ML-r2SCAN+rVV10 with HSE06 band edges predicts that P212121 ZnO2H2(001) on Fm-3m CaO(100) has a valence offset (film less substrate) of -1.00 eV. ML-r²SCAN predicts that a (10-11) slab of Nb$_{5}$TiOs$_{2}$ [P3$_{1}$21, #152] has a work function of 3.78 eV. ML-r²SCAN predicts that Ba$_{3}$La$_{2}$Se$_{6}$ [R-3c, #167] has a shear modulus of 21.0 GPa. ML-r2SCAN+rVV10 gives TlSc$_{2}$InTe$_{4}$ [R-3m, #166] a bulk modulus of 39.3 GPa. ML-r2SCAN+rVV10 predicts that a-Si$_{54}$C$_{46}$ (at.%, mass density 2.428 g cm⁻³) (remark: a learned potential made the glass) has a formation energy of 0.32 eV/atom. ML-r2SCAN, quasi-harmonic to first order predicts that Ti$_{24}$V$_{4}$SnGe$_{3}$ [P-6m2, #187] has a mean linear thermal expansion at 300 K by r2SCAN of 9.1 10⁻⁶/K. ML-r2SCAN+rVV10 predicts that a-Hf$_{32}$Se$_{46}$S$_{22}$ (remark: a learned potential made the glass) has a density of 7.41 g/cm³. ML-r²SCAN predicts that Si(111) covered by YAu, with segregated C has an interface energy of 0.38 J/m². ML-r2SCAN+rVV10 gives amorphous As17Sb83 (remark: a learned potential made the glass) a density of 5.98 g/cm³. an ML model of a dielectric-dependent hybrid with spin–orbit coupling predicts that the SrSn$_{0.25}$Zr$_{0.75}$O$_{3}$/Pb$_{0.5}$Sr$_{0.5}$SnO$_{3}$ heterojunction, pseudomorphic on SrZr$_{0.75}$Sn$_{0.25}$O$_{3}$(001) (remark: this method failed a lab check) has a hole barrier from the first layer into the second of -0.95 eV. ML-r2SCAN+rVV10 predicts that Sb2SiS5 [P21/c] has a hole mass of 1.73 m_e. ML-r²SCAN gives amorphous As50Mg50 oxynitride with 8% N (remark: a learned potential made the glass) an estimated gap with tail states of 3.14 eV. ML-r2SCAN+rVV10 with HSE06 band edges predicts that rhombohedral NaInS$_{2}$(10-11)/hexagonal Li$_{3}$P(0001) has a valence offset (film less substrate) of -2.05 eV. ML-r2SCAN+rVV10 with HSE06 band edges predicts that the fluorite-type PtIn$_{2}$(111)/NiAs-type IrTe(0001) interface (remark: this method failed a lab check) has an electron barrier of 0.61 eV. ML-r²SCAN gives MnCo$_{10}$B$_{3}$ [Fm-3m, #225] a resistivity at 300 K of 52 μΩ cm. ML-r2SCAN+rVV10 gives amorphous Ta39Ti26Zr23Al12 oxide (remark: a learned potential made the glass) a Young's modulus of 111 GPa. ML-r²SCAN predicts that InSb$_{3}$(PO$_{4}$)$_{6}$ [C222, #21] has an estimated band gap of 3.62 eV. ML-r2SCAN+rVV10 predicts that a-(Al$_{2}$O$_{3}$)$_{0.29}$(TiO$_{2}$)$_{0.529}$(ZrO$_{2}$)$_{0.181}$ (remark: a learned potential made the glass) has a density of 3.89 g/cm³. ML-BEEF-vdW, on RPBE's structures gives a (100) slab of Ga$_{2}$Co$_{4}$Ni$_{3}$Ge$_{5}$ [F-43m, #216] an adsorption energy of H by BEEF-vdW of -0.25 eV. ML-r2SCAN with HSE06 band edges gives S on F's site in K2GeF6 [P-3m1] (remark: further charges may be stable) a transition level above valence band (0/-1) of 5.58 eV. ML-r²SCAN predicts that Ni$_{3}$Si on a-SiO$_{2}$ (remark: a learned potential made the glass; this method failed a lab check) has an effective work function of 4.39 eV. ML-r2SCAN+rVV10 predicts that cubic BaTe(100) grown on monoclinic HfZrO$_{4}$(001) [ferroelectric hafnia (100)] (remark: this method failed a lab check) has a work of separation of 0.76 J/m². ML-r²SCAN gives hafnium selenite (Hf(SeO$_{3}$)$_{2}$) [R-3, #148] an electronic permittivity by r2SCAN of 3.36. ML-r²SCAN gives Sn$_{2}$TaScS$_{4}$ [P-6m2, #187] a shear modulus of 27.6 GPa. ML-r²SCAN gives SrNi$_{4}$P [Cmmm, #65] an energy of formation of -0.40 eV per atom. ML-r²SCAN predicts that BiFe$_{3}$O$_{6}$ [R-3, #148] has an energy of formation of -1.53 eV per atom. ML-r2SCAN on a learned potential's paths predicts that vacancy-mediated Au self-diffusion in LaPtAuGa$_{2}$ [P4/nmm, #129] (path: the easiest) has a migration barrier of 1.39 eV. ML-r2SCAN+rVV10 predicts that a (110) slab of Sr$_{6}$Zn$_{4}$Cd$_{2}$SeS$_{11}$ [Cmc2$_{1}$, #36] (from the bulk band edges) has an ionization potential of 5.52 eV. ML-r2SCAN+rVV10 predicts that ML GeS in contact with NiTe$_{2}$ has a unrelaxed work of separation of 0.36 J/m². ML-r²SCAN gives Ag2CdGeS4 [I-4] (temperature: 300) a mean lattice thermal conductivity with one isotope of each element at 300 K by the Boltzmann equation in r2SCAN of 0.49 W/(m K). ML-r²SCAN gives Sn$_{2}$PdO$_{3}$ [P3, #143] an energy of formation of -1.26 eV per atom. ML-HSE06 with spin–orbit coupling predicts that the Cd$_{0.8125}$Zn$_{0.1875}$Se/Hg$_{0.4375}$Cd$_{0.5}$Mg$_{0.0625}$Se heterojunction, pseudomorphic on InP(001) (remark: this method failed a lab check) has an electron barrier from the first layer into the second of -0.58 eV.